| Compound | Space group | Case | Method | Remark | Result |
|---|---|---|---|---|---|
| orthorhombic CdSnS2 | Pmc2_1 | cadmium-on-tin antisite, at the chemical potential limit most favorable to the defect | ML-r2SCAN with HSE06 band edges | further charges may be stable | ΔH_f (E_F = E_VBM + E_g/2) 0.4 eV |
| triclinic CdMgP3O2N5 | P1 | cadmium vacancy, at the chemical potential limit most favorable to the defect | ML-r2SCAN with HSE06 band edges | further charges may be stable | ΔH_f (E_F = E_VBM + E_g/2) 2.2 eV |
| tetragonal ordered Cd0.5Zn0.5S | P-4m2 | substitutional copper on the cadmium site, at the chemical potential limit most favorable to the defect | ML-r2SCAN with HSE06 band edges | further charges may be stable | ΔH_f (E_F = E_VBM + E_g/2) 0.3 eV |
| monoclinic BiSb7Te12 | C2/m | cobalt in an interstitial position | an ML model of the study of a defect (r2SCAN+rVV10, against HSE06's band edges) | further charges may be stable | mid-gap defect formation energy in the most favourable chemical-potential limit 1.6 eV |
| tetragonal AgCd2InS4 | I-42m | substitutional nitrogen on the sulfur site, at the chemical potential limit most favorable to the defect | ML-r2SCAN+rVV10 with HSE06 band edges | further charges may be stable | ΔH_f (E_F = E_VBM + E_g/2) 3.9 eV |
| trigonal In7As5Te3 | P3m1 | astatine in an interstitial position | an ML model of the study of a defect (r2SCAN+rVV10, against HSE06's band edges, with one trapped carrier's self-interaction removed) | further charges may be stable | mid-gap defect formation energy in the most favourable chemical-potential limit 2.4 eV |
| Sc2MgO4 | Fd-3m | O vacancy | an ML model of the study of a defect (r2SCAN, against HSE06's band edges) | further charges may be stable | mid-gap defect formation energy in the most favourable chemical-potential limit -0.4 eV |
| monoclinic Bi4PoTe4Se | P2/m | hydrogen in an interstitial position | an ML model of the study of a defect (r2SCAN+rVV10, against HSE06's band edges) | further charges may be stable | mid-gap defect formation energy in the most favourable chemical-potential limit 1.4 eV |
| orthorhombic InSiP3 | Pnma | substitutional nitrogen on the phosphorus site, at the chemical potential limit most favorable to the defect | ML-r2SCAN with HSE06 band edges | further charges may be stable | ΔH_f (E_F = E_VBM + E_g/2) 1.9 eV |
| triclinic Lu5Cu6SnO17 | P1 | tin self-interstitial, at the chemical potential limit most favorable to the defect | ML-r2SCAN with HSE06 band edges | further charges may be stable | ΔH_f (E_F = E_VBM + E_g/2) 4.3 eV |
| La4O4(O2)3 | C2/m | S on O's site, in the growth that favours it most | ML-r2SCAN with HSE06 band edges | further charges may be stable | ΔH_f (E_F = E_VBM + E_g/2) 3.0 eV |
| cubic Li2MgSi | P-43m | substitutional aluminum on the magnesium site, at the chemical potential limit most favorable to the defect | ML-r2SCAN with HSE06 band edges | further charges may be stable | ΔH_f (E_F = E_VBM + E_g/2) 0.3 eV |
| trigonal CaZn2As2 | P-3m1 | substitutional lithium on the zinc site, at the chemical potential limit most favorable to the defect | ML-r2SCAN with HSE06 band edges | further charges may be stable | ΔH_f (E_F = E_VBM + E_g/2) -0.6 eV |
| tetragonal ordered Mg0.5Zn0.5SiAs2 | I-4 | hydrogen in an interstitial position | an ML model of the study of a defect (r2SCAN, against HSE06's band edges) | further charges may be stable | mid-gap defect formation energy in the most favourable chemical-potential limit 1.7 eV |
| BiCuPtS3 | P212121 | interstitial H, in the growth that favours it most | ML-r2SCAN with HSE06 band edges | further charges may be stable | ΔH_f (E_F = E_VBM + E_g/2) 1.2 eV |
| hexagonal ordered W0.5Mo0.5SSe | P-6m2 | substitutional bismuth on the selenium site, at the chemical potential limit most favorable to the defect | ML-r2SCAN+rVV10 with HSE06 band edges | further charges may be stable | ΔH_f (E_F = E_VBM + E_g/2) 1.3 eV |
| SrSeO4 | Pnma | O vacancy, in the growth that favours it most | ML-r2SCAN with HSE06 band edges | further charges may be stable | ΔH_f (E_F = E_VBM + E_g/2) 0.5 eV |
| orthorhombic ReAlGe | Cmcm | aluminum vacancy, at the chemical potential limit most favorable to the defect | ML-r2SCAN with HSE06 band edges | further charges may be stable | ΔH_f (E_F = E_VBM + E_g/2) 1.2 eV |
| orthorhombic CdY2O4 | Pnma | substitutional fluorine on the oxygen site, at the chemical potential limit most favorable to the defect | ML-r2SCAN with HSE06 band edges | further charges may be stable | ΔH_f (E_F = E_VBM + E_g/2) -0.4 eV |
| orthorhombic ordered FeSe1.5S0.5 | Pmn2_1 | substitutional nitrogen on the sulfur site, at the chemical potential limit most favorable to the defect | ML-r2SCAN+rVV10 with HSE06 band edges | further charges may be stable | ΔH_f (E_F = E_VBM + E_g/2) 3.2 eV |
| rhombohedral yttrium aluminium borate (YAl3(BO3)4) | R32 | oxygen vacancy | an ML model of the study of a defect (r2SCAN, against HSE06's band edges) | further charges may be stable | mid-gap defect formation energy in the most favourable chemical-potential limit 1.9 eV |
| elpasolite dicesium sodium yttrium hexachloride | - | cesium-on-chlorine antisite, at the chemical potential limit most favorable to the defect | ML-r2SCAN+rVV10 with HSE06 band edges | further charges may be stable | ΔH_f (E_F = E_VBM + E_g/2) 1.1 eV |
| triclinic Bi3SbO7 | P-1 | substitutional chromium on the antimony site, at the chemical potential limit most favorable to the defect | ML-r2SCAN with HSE06 band edges | further charges may be stable | ΔH_f (E_F = E_VBM + E_g/2) 0.7 eV |
| Cu2Al2Po3S | C2 | Mg on Al's site | an ML model of the study of a defect (r2SCAN, against HSE06's band edges) | further charges may be stable | mid-gap defect formation energy in the most favourable chemical-potential limit 0.8 eV |